formula	space group	method	non-SOC r2SCAN band gap [eV]
Pb2MgBr6	C2/m	ML-r2SCAN	3.42
Ba<sub>2</sub>CaSeO<sub>6</sub>	Fm-3m	ML-r2SCAN	3.04
MnAuF<sub>5</sub>	P-1	ML-r2SCAN	0.59
C<sub>13</sub>H<sub>9</sub>BrN<sub>2</sub>O<sub>2</sub>	P2<sub>1</sub>	ML-r2SCAN	2.72
Y2Bi4Te9	P-3c1	ML-r2SCAN	1.21
Na8As2S	C2/m	ML-r2SCAN	0.79
LiAcTaN<sub>3</sub>	Cmcm	ML-r2SCAN	0.70
Cs<sub>3</sub>LiSn<sub>4</sub>	Cmcm	ML-r2SCAN	1.13
CaZnO<sub>2</sub>	P3<sub>1</sub>21	ML-r2SCAN	2.89
Rb2AuPSe4	P21/m	ML-r2SCAN	1.24
Na<sub>4</sub>Nb<sub>2</sub>N<sub>6</sub>O<sub>17</sub>	P1	ML-r2SCAN	2.53
Fr<sub>3</sub>(B<sub>12</sub>H<sub>12</sub>)I	R-3m	ML-r2SCAN	4.82
Ac<sub>2</sub>ZrP<sub>2</sub>S<sub>2</sub>	I4/mmm	ML-r2SCAN	0.18
Sn<sub>4</sub>H<sub>10</sub>O<sub>6</sub>Mn	C2/c	ML-r2SCAN	2.44
SrNb<sub>2</sub>O<sub>4</sub>	Pbcm	ML-r2SCAN	1.34
TlHfPS<sub>5</sub>	P-1	ML-r2SCAN	2.14